a Zn(0001) coating on Al$_{2}$O$_{3}$(01$\bar{1}$2) (corundum structure) was studied in ML-r²SCAN+rVV10 (remark: this method failed a lab check), where its ideal work of separation (W$_{sep}$) equals 0.69 J m⁻².
a Zn(0001) coating on NbN(001) (rock salt structure) was studied in ML-r²SCAN+rVV10 (remark: this method failed a lab check), where its ideal work of separation (W$_{sep}$) equals 1.29 J m⁻².
Within ML-r²SCAN+rVV10, an In(101) coating on Ta$_{2}$B(101) (CuAl2 structure) (remark: this method failed a lab check) is found to have an ideal work of separation (W$_{sep}$) of 2.88 J m⁻².
a Mo(110) coating on TaN(10$\bar{1}$0) (tungsten carbide structure) was studied in ML-r²SCAN+rVV10 (remark: this method failed a lab check), where its ideal work of separation (W$_{sep}$) equals 3.65 J m⁻².
Within ML-r²SCAN+rVV10, Ni(111) on Ta2Si(112) (CuAl2 structure) (remark: this method failed a lab check) is found to have an ideal work of separation (W$_{sep}$) of 4.57 J m⁻².
Mg(0001) on MgAl2O4(001) (spinel structure) was studied in ML-r²SCAN+rVV10 (remark: this method failed a lab check), where its ideal work of separation (W$_{sep}$) equals 0.46 J m⁻².
TiAl(101) on HfO2(001) (tetragonal zirconia structure) was studied in ML-r²SCAN+rVV10 (remark: this method failed a lab check), where its ideal work of separation (W$_{sep}$) equals 1.88 J m⁻².
a NiAl(110) coating on CaO(001) (rock salt structure) was studied in ML-r²SCAN+rVV10 (remark: this method failed a lab check), where its ideal work of separation (W$_{sep}$) equals 0.96 J m⁻².
an AgMg(110) coating on Ta$_{2}$C(01$\bar{1}$2) (anti-CdI2 structure) was studied in ML-r²SCAN+rVV10 (remark: this method failed a lab check), where its ideal work of separation (W$_{sep}$) equals 2.60 J m⁻².
Within ML-r²SCAN+rVV10, Os(0001) on WSi2(101) (molybdenum disilicide structure) (remark: this method failed a lab check) is found to have an ideal work of separation (W$_{sep}$) of 4.59 J m⁻².
Within ML-r²SCAN+rVV10, a Nb(110) coating on Sc$_{2}$Si$_{2}$O$_{7}$(110) (thortveitite structure) (remark: this method failed a lab check) is found to have an ideal work of separation (W$_{sep}$) of 1.53 J m⁻².
Within ML-r²SCAN+rVV10, an Au(001) coating on Ga-ended Ti$_{2}$GaC(0001) (211 MAX structure) (remark: this method failed a lab check) is found to have an ideal work of separation (W$_{sep}$) of 2.76 J m⁻².
a Rh(001) coating on VSi-ended V$_{3}$Si(001) (A15 structure) was studied in ML-r²SCAN+rVV10 (remark: this method failed a lab check), where its ideal work of separation (W$_{sep}$) equals 5.70 J m⁻².
a Ru(0001) coating on Mo$_{2}$N(001) (anti-anatase structure) was studied in ML-r²SCAN+rVV10 (remark: this method failed a lab check), where its ideal work of separation (W$_{sep}$) equals 4.22 J m⁻².
a Mo(110) coating on O-ended PtCoO$_{2}$(01$\bar{1}$1) (delafossite structure) was studied in ML-r²SCAN+rVV10 (remark: this method failed a lab check), where its ideal work of separation (W$_{sep}$) equals 3.73 J m⁻².
Cd(0001) on HfSi2(101) (C49 structure) was studied in ML-r²SCAN+rVV10 (remark: this method failed a lab check), where its ideal work of separation (W$_{sep}$) equals 1.35 J m⁻².
Within ML-r²SCAN+rVV10, an Al(001) coating on SiO$_{2}$(0001) (quartz structure) (remark: this method failed a lab check) is found to have an ideal work of separation (W$_{sep}$) of 0.21 J m⁻².
Within ML-r²SCAN+rVV10, a NiAl(110) coating on VC(001) (rock salt structure) (remark: this method failed a lab check) is found to have an ideal work of separation (W$_{sep}$) of 2.21 J m⁻².
a Zn(0001) coating on MgF$_{2}$(100) (rutile structure) was studied in ML-r²SCAN+rVV10 (remark: this method failed a lab check), where its ideal work of separation (W$_{sep}$) equals 0.24 J m⁻².
Within ML-r²SCAN+rVV10, Ta(110) on NiSi2(110) (fluorite structure) (remark: this method failed a lab check) is found to have an ideal work of separation (W$_{sep}$) of 4.22 J m⁻².
Within ML-r²SCAN+rVV10, a Ni(001) coating on Ta$_{3}$N$_{5}$(011) (pseudobrookite structure) (remark: this method failed a lab check) is found to have an ideal work of separation (W$_{sep}$) of 2.35 J m⁻².
a CuAu(101) coating on Y$_{2}$SiO$_{5}$(001) (X2 oxyorthosilicate structure) was studied in ML-r²SCAN+rVV10 (remark: this method failed a lab check), where its ideal work of separation (W$_{sep}$) equals 0.89 J m⁻².
Within ML-r²SCAN+rVV10, La(001) on LaOCl(001) (matlockite structure) (remark: this method failed a lab check) is found to have an ideal work of separation (W$_{sep}$) of 0.67 J m⁻².
a Sb(0001) coating on MoO$_{3}$(100) (molybdite structure) was studied in ML-r²SCAN+rVV10 (remark: this method failed a lab check), where its ideal work of separation (W$_{sep}$) equals 0.36 J m⁻².